Estimates, from a fitted model

For each compound: ML-estimated ΔH_f [eV/atom]; ML-estimated volume per atom [Å³]; ML-estimated incompressibility [GPa]; ML-estimated H_V [GPa]; ML-estimated Debye characteristic temperature [K]
Cs2NaCeBr6 is -2.2, 37.7, 16.5, 0.76, 140
YbTe3 is -0.9, 29.6, 42.0, 1.34, 170
orthorhombic YCoS3 [Pnma] is -1.4, 18.36, 81, 4.17, 350
CeCu10NiSn3 is -0.19, 14.84, 111, 5.5, 300
Ag0.58Ge0.42 is 0.08, 18.08, 83, 2.67, 220
Nd2S7Si2 is -1.6, 22.7, 49.3, 3.03, 290
YbAl2Au5 is -0.55, 17.57, 126, 3.43, 180
YCu3 is -0.21, 16.34, 90, 4.04, 270
YFe6Ni6 is -0.15, 12.86, 149, 5.1, 390
Pd4Pt is -0.02, 14.79, 212, 0.77, 270
cubic La2Lu [Fd-3m] is -0.05, 34.6, 34.1, 0.65, 150
Sn7Os3 is -0.06, 20.7, 130, 4.56, 230
Na5Tl0.3Al2.7F14 is -3.4, 12.02, 42.2, 1.60, 390
AuGe is -0.01, 18.70, 95, 2.04, 180
ScAu0.94Co0.06 is -0.76, 18.99, 117, 2.74, 250
Ho2Bi6Ge3O15 is -1.9, 14.88, 90, 5.00, 290
CsIF2 is -2.0, 26.2, 15.2, 0.84, 140
Pd3Os is 0.09, 14.36, 232, 1.92, 340
Rb2TaF7 is -3.4, 17.19, 18.5, 1.26, 190
CaCe is -0.04, 40.0, 20.4, 0.411, 170
Bi2Se9Au4 is -0.14, 24.6, 40.9, 1.07, 150
Bi2TiO5 [Pnma] is -2.0, 14.64, 57, 3.82, 300
CsInCl4 is -1.7, 32.8, 11.5, 0.56, 140
K3InBr6 is -1.7, 34.3, 13.5, 0.462, 140